ML-r2SCAN predicts that crystalline Hf3ScN4 on amorphous Al2O3 (remark: a learned potential made the glass) has a unrelaxed work of separation of 1.2 J/m². ML-r2SCAN+rVV10 predicts that Cd2I2Mg2Te3 in No. 119 has a bulk modulus of 23 GPa. ML-r2SCAN predicts that Zr6SN2 in P3m1 has a bulk modulus of 150 GPa. ML-HSE06 predicts that Mg2TiZrO6 in R3 (remark: without LO-TO splitting) has a top optical phonon of 760 cm⁻¹. ML-r2SCAN gives glassy Al19.8Hf12.5Sn4.4O63.4 (remark: a learned potential made the glass) a static dielectric constant of 13. ML-r2SCAN+rVV10 predicts that amorphous Mg85Si15 oxynitride with 28% N (remark: a learned potential made the glass) has a formation energy of -2.3 eV/atom. ML-r2SCAN gives the (10-1) surface of AgFe3S5 in P21 (from the bulk band edges) an ionization potential of 6.3 eV. ML-r2SCAN+rVV10 gives Bi4CdSe7 in No. 158 a hole mass of 0.7 m_e. ML-r2SCAN gives La8Fe4Co2Ni10Pb in C2/m a plasma frequency of 1.6 eV. ML-r2SCAN+rVV10 gives a TiSe2(0001)/BaMg2As2(0001) stack (remark: this method failed a lab check) a work of separation of 0.6 J/m². an ML model of the study of adsorption in HSE06 (starting from r2SCAN's structures) predicts that the (11-22) face of CSi3Ta5 in No. 193 has an adsorption energy of H by HSE06 of -0.9 eV. ML-r2SCAN+rVV10 predicts that glassy Zr20.8Al12.1Mg3.7O63.4 (remark: a learned potential made the glass) has a Young's modulus of 142 GPa.